Rough figures, taken from calculations and perturbed at random.

If approximate HSE06 hybrid DFT is used for the Si-for-Al or Si-for-Ga substitution at the heterointerface of AlN on (0001)-oriented GaN (areal density 2.85 × 10¹⁴ cm⁻²), the resulting energy to move the dopant from the main interface site to the Ga site in the third atomic layer of GaN is 0.01 eV.
The entry for the Al<sub>0.25</sub>Ga<sub>0.75</sub>As/GaAs(001) heterojunction with an interfacial Sb_As defect (areal density 1.56 × 10¹⁴ cm⁻²) records the approximate HSE06 hybrid DFT relative energy (As site in bulk-like Al<sub>0.25</sub>Ga<sub>0.75</sub>As vs. main interface site) as 0.1 eV.
The relative energy (Ga site in bulk-like GaN vs. main interface site) that approximate HSE06 hybrid DFT assigns to the In-for-Al or In-for-Ga substitution at the heterointerface of AlN on (0001)-oriented GaN (areal density 2.85 × 10¹⁴ cm⁻²) is about 0.17 eV.
Turning to S in place of As or P at the interface of In0.5Al0.5As on InP(001) (1.43×10¹⁴ per cm²), the approximate r2SCAN meta-GGA relative energy (As site in bulk-like In<sub>0.5</sub>Al<sub>0.5</sub>As vs. main interface site) amounts to 0.05 eV.
With the approximate HSE06 hybrid DFT functional, the relative energy (Ga site in bulk-like GaAs vs. main interface site) for the Cd-for-Al or Cd-for-Ga substitution at the heterointerface of Al<sub>0.25</sub>Ga<sub>0.75</sub>As on (001)-oriented GaAs (areal density 1.56 × 10¹⁴ cm⁻²) works out to about -0.06 eV.
Using approximate r2SCAN meta-GGA, we find that the relative energy (Si site in bulk-like Si<sub>0.5</sub>Ge<sub>0.5</sub> vs. main interface site) for the Si<sub>0.5</sub>Ge<sub>0.5</sub>/Si(110) heterostructure with an interfacial Ge or Si atom replaced by Sn (areal density 1.19 × 10¹⁴ cm⁻²) (remark: the alloy is an ordered stand-in) is -0.02 eV.
Within the approximate HSE06 hybrid DFT approximation, the energy difference, interfacial interstitial minus principal interface site for the Si<sub>0.5</sub>Ge<sub>0.5</sub>/Si(111) heterostructure with an interfacial Ge or Si atom replaced by N (areal density 1.95 × 10¹⁴ cm⁻²) (remark: another sort of site lies lower; the alloy is an ordered stand-in) takes the value -0.2 eV.
The approximate r2SCAN meta-GGA result for the energy difference ΔE for Ge-site substitution in the first Ge atomic layer, measured from the main interface site of the GaAs/Ge(110) heterojunction with Zn replacing an interfacial Ge atom (areal density 1.46 × 10¹⁴ cm⁻²) is 0.00 eV.
Within approximate HSE06 hybrid DFT, the site energy w.r.t. the main interface site (substitutional, bulk-like Si) for C substituting for Ge or Si at the Ge/Si(001) heterointerface (areal density 1.69 × 10¹⁴ cm⁻²) comes to about 0.1 eV.
In the case of the Si<sub>0.75</sub>Ge<sub>0.25</sub>/Si(001) heterostructure with an interfacial Ge or Si atom replaced by Se (areal density 1.69 × 10¹⁴ cm⁻²) (remark: the alloy is an ordered stand-in), the E(Ge site, 2nd Si<sub>0.75</sub>Ge<sub>0.25</sub> atomic layer) − E(main interface site) from approximate r2SCAN meta-GGA is about -0.03 eV.
For reference, the approximate r2SCAN meta-GGA energy with respect to the main interfacial site when replacing silicon in the first atomic layer of Si<sub>0.75</sub>Ge<sub>0.25</sub> for Be substituting for Ge or Si at the Si/Si<sub>0.75</sub>Ge<sub>0.25</sub>(001) interface (areal density 1.66 × 10¹⁴ cm⁻²) (remark: the alloy is an ordered stand-in) is about 0.1 eV.
The approximate r2SCAN meta-GGA value of the E(Ge site, 2nd Si<sub>0.75</sub>Ge<sub>0.25</sub> atomic layer) − E(main interface site) for the Si<sub>0.75</sub>Ge<sub>0.25</sub>/Si(110) heterostructure with an interfacial Ge or Si atom replaced by Se (areal density 1.19 × 10¹⁴ cm⁻²) (remark: the alloy is an ordered stand-in) is about 0.0 eV.
With exchange and correlation described by approximate r2SCAN meta-GGA, the E(In site, 2nd In<sub>0.5</sub>Al<sub>0.5</sub>As atomic layer) − E(main interface site) for the Ge-for-Al or Ge-for-In substitution at the heterointerface of In<sub>0.5</sub>Al<sub>0.5</sub>As on (001)-oriented InP (areal density 1.43 × 10¹⁴ cm⁻²) is 0.0 eV.
Result for the Si<sub>0.5</sub>Ge<sub>0.5</sub>/Si(111) heterostructure with an interfacial Ge or Si atom replaced by In (areal density 1.95 × 10¹⁴ cm⁻²) (remark: the alloy is an ordered stand-in), approximate r2SCAN meta-GGA level, energy with respect to the main interfacial site when replacing silicon in the first atomic layer of Si<sub>0.5</sub>Ge<sub>0.5</sub>: about 0.06 eV.
With approximate r2SCAN meta-GGA, the energy difference, interfacial interstitial minus principal interface site for interstitial O at the Ge/Si(111) interface (areal density 1.95 × 10¹⁴ cm⁻²) is about 0.03 eV.
In the approximate HSE06 hybrid DFT description of the In<sub>0.5</sub>Al<sub>0.5</sub>As/In<sub>0.5</sub>Ga<sub>0.5</sub>As(001) heterojunction with an interfacial Bi_As defect (areal density 1.44 × 10¹⁴ cm⁻²), the energy with respect to the main interfacial site when replacing arsenic in the first atomic layer of In<sub>0.5</sub>Ga<sub>0.5</sub>As is 0.1 eV.
Next is O in place of As at the interface of In0.25Ga0.75As on GaAs(001) (1.56×10¹⁴ per cm²), where approximate r2SCAN meta-GGA puts the relative energy (As site in bulk-like GaAs vs. main interface site) at 0.35 eV.
For reference, the approximate HSE06 hybrid DFT energy change on moving the impurity from the main interface site to a substitutional site in the second atomic layer of Ge for interstitial Cu at the Ge/Si(001) interface (areal density 1.69 × 10¹⁴ cm⁻²) (remark: another sort of site lies lower) is about -0.18 eV.
